Estimates, from a fitted model

# ML-estimated bandgap [eV]; ML-estimated formation enthalpy [eV/atom]; ML-estimated bulk modulus [gigapascals]; ML-estimated Debye temperature θ_D [K]
Rb3Eu2P3Se10 = 1.91 -1.12 20.0 154
palladium monochloride (#216) = 1.47 -0.47 41.9 169
GdGeRbTe4 = 1.17 -0.93 18.6 138
Ba$_2$Sb$_2$O$_7$ = 3.83 -2.40 131 439
aluminum thallium copper selenide Al$_2$TlCuSe$_4$ = 2.00 -0.82 45.7 219
HfSnTe4 = 0.40 -0.60 28.1 164
CsGa5S12Zn4 = 3.40 -1.05 41.5 281
Cl$_{24}$K$_{12}$PrTl$_3$ = 3.12 -1.87 15.0 164
WO2.31F0.69 = 3.22 -2.28 108 313
Ca$_2$SrP$_2$O$_8$ = 7.38 -3.25 94 504
Ag$_3$BrSe = 0.83 -0.25 44.3 143
Sr$_2$CoO$_2$Ca$_2$Se$_2$ = 1.84 -2.30 58 268
Gd0.88Sc1.12Se3 = 1.19 -1.99 69 250
Cs$_5$Sb$_2$SiF$_{19}$ = 6.35 -2.93 16.6 169
TlInS1.7Se0.3 = 2.30 -0.62 34.8 170
niobium thallium oxide NbTl$_3$O$_4$ = 2.95 -1.66 25.1 149
Na$_2$Ge$_{1.8}$Sn$_{0.2}$S$_5$ = 2.90 -0.83 22.3 233
Ba3In2(AsO4)4 = 3.55 -2.18 65 332
CsTe$_3$Ga = 1.23 -0.67 15.2 132
Sr$_{0.06}$Mn$_{0.94}$CO$_3$ = 5.18 -1.89 108 515
SnSe$_{1.9}$S$_{0.1}$ (#164) = 1.21 -0.43 32.7 181
aluminum indium copper sulfide Al$_{0.7}$In$_{0.3}$CuS$_2$ = 2.58 -0.88 86 330
cesium potassium nickel iodide Cs$_{0.85}$K$_{0.15}$NiI$_3$ = 1.44 -0.88 14.5 113
barium lead sulfide Ba$_{0.3}$Pb$_{0.7}$S (#225) = 1.61 -1.08 44.4 192
KFe2BiS1.55O3.45 = 1.19 -1.36 52 281
LiSm$_{0.7}$Pr$_{0.3}$EuH$_2$O$_2$ = 1.36 -2.11 69 366
Bi$_{12}$Ge$_{0.97}$Si$_{0.03}$O$_{20}$ = 3.22 -1.35 68 242
cesium bismuth selenide Cs$_9$Bi$_{13}$Se$_{24}$ = 0.82 -0.70 28.4 159
BiFe$_2$Na$_{13}$As$_2$O$_{16}$ = 2.49 -1.79 60 398
cesium yttrium sulfide CsYS$_2$ = 3.89 -2.17 46.1 268
magnesium tin arsenide MgSnAs$_2$ = 1.11 -0.37 54 265
ScSiAgSe4 = 1.72 -0.96 46.9 213